Estimated by a model fitted to DFT

1. lead fluoride (111) [Fm$\bar{3}$m] on top of cadmium selenide (0001)B [P6$_3$mc]: surrogate r2SCAN+rVV10 work of separation 0.59 J/m²
2. HfMo$_2$(100) [Fd$\bar{3}$m] on top of Y$_2$MoO$_6$(100) [C2/c]: surrogate r2SCAN+rVV10 (remark: this method failed a lab check: work of separation) work of separation 3.41 J/m²
3. FeAl$_6$(001) [Cmcm] on top of scandium chloride (0001) [R$\bar{3}$]: surrogate r2SCAN+rVV10 (remark: this method failed a lab check: work of separation) work of separation 0.29 J/m²
4. CuAu(110) [P4/mmm] on top of Sc$_5$Si$_3$(0001) [P6$_3$/mcm]: surrogate r2SCAN+rVV10 work of separation 3.28 J/m²
5. niobium(111) [Im$\bar{3}$m] on top of Ir$_2$Si(001) [Pnma]: surrogate r2SCAN+rVV10 work of separation 5.31 J/m²
6. Sn(100) on AlN(10−10) (wurtzite structure): surrogate r2SCAN+rVV10 (remark: this method failed its lab check) work of separation 1.23 J/m²
7. Co$_2$FeSi(111) [Fm$\bar{3}$m] on top of sodium lutetium sulfide (0001) [R$\bar{3}$m]: surrogate r2SCAN+rVV10 (remark: this method failed a lab check: work of separation) work of separation 0.75 J/m²
8. Cmcm CaAg(001) on Fd-3m Si(110): surrogate r2SCAN+rVV10 (remark: this method failed a lab check: work of separation) work of separation 2.31 J/m²
9. strontium(10$\bar{1}$0) [P6$_3$/mmc] on top of palladium monogermanide (011) [Pnma]: surrogate r2SCAN+rVV10 work of separation 2.12 J/m²
10. Ge$_2$ON$_2$(010) [Cmc2$_1$] on top of yttrium chromite (110) [Pnma]: surrogate r2SCAN+rVV10 work of separation 2.44 J/m²
11. tantalum triselenide (10$\bar{2}$) [P2$_1$/m] on top of Pt$_2$Ge$_3$(201) [Pnma]: surrogate r2SCAN+rVV10 work of separation 0.96 J/m²
12. Ag$_3$Sn(100) [Pmmn] on top of hafnium triselenide (001) [P2$_1$/m]: surrogate r2SCAN+rVV10 (remark: this method failed a lab check: work of separation) work of separation 0.79 J/m²
13. TaRu(110) [P4/mmm] on top of scandium monogermanide (001) [Cmcm]: surrogate r2SCAN+rVV10 work of separation 3.13 J/m²
14. P63/mmc PtSn(10-11) on P4/nmm CaHBr(001): surrogate r2SCAN+rVV10 (remark: this method failed a lab check: work of separation) work of separation 0.37 J/m²
15. ditungsten carbide (010) [Pbcn] on top of tantalum diboride (0001) [P6/mmm]: surrogate r2SCAN+rVV10 work of separation 5.57 J/m²
16. zirconium diboride (10$\bar{1}$1) [P6/mmm] on top of Pd$_3$S(110) [Cmcm]: surrogate r2SCAN+rVV10 work of separation 3.59 J/m²